Estimates, from a fitted model

For each compound: ML-estimated bandgap [eV]; ML-estimated Debye temperature [K]; ML-estimated enthalpy of formation [eV/atom]
lutetium tantalum ruthenium oxide Lu6Ta2Ru3O20: 0.92 406 -2.94
In2GePbSe6: 1.64 173 -0.51
K2Zn0.95Hg0.05Sn2Se6 (space group P4/ncc): 1.82 163 -0.82
NaTe4BO10: 3.78 275 -1.48
Cs0.04Rb0.96Pb2Br5: 3.50 118 -1.24
barium ruthenium oxide Ba4RuO6: 0.98 291 -2.55
Cs2ZrI0.5Cl4Br1.5: 3.41 143 -2.12
SrY2Se2.8O1.2: 2.78 272 -2.71
CoSi3P2.95Rh0.05: 1.41 624 -0.41
Tl2In2SeO3: 1.94 181 -1.16
titanium tantalum oxide Ti0.89Ta0.11O2: 3.28 653 -3.26
lithium sodium indium selenide Li0.85Na0.15InSe2 (space group I-42d): 2.58 212 -0.97
AlAs0.03Sb0.97: 1.63 299 -0.26
praseodymium lutetium gallium oxide PrLuGa4O9: 4.53 468 -2.80
Sr2BTaO6: 4.40 403 -3.22
iron gadolinium potassium oxide Fe2GdKO5: 1.98 437 -2.37
mercury thallium nickel sulfide Hg2.97Tl2Ni0.03S4: 2.01 120 -0.28
K2Co2S3O12: 3.99 387 -1.76
NaPS10Sb0.02Ta1.98: 1.96 204 -0.76
YScSeS0.8O1.2: 2.42 332 -2.96
SiAsTe3: 0.77 189 -0.11
Sn3As2Se3: 0.79 199 -0.30
FeAl3(BO3)4: 3.45 825 -2.85
Ga1.9Mg0.1O3: 5.08 560 -2.30
MnAu0.4Al0.6Cl4: 3.97 170 -1.48
Al0.9In0.1As0.75Sb0.25: 1.73 337 -0.46
K2CdSb(SeH)Se3: 2.13 155 -0.74
cadmium mercury sulfide Cd0.46Hg0.54S: 1.61 176 -0.47
DyH4NO7P2: 6.49 390 -2.10
SrSc2S4O12: 5.25 350 -2.33
Cl3Cu2Li: 3.83 209 -1.15
copper nickel oxide Cu1.86Ni0.14O: 2.41 201 -0.63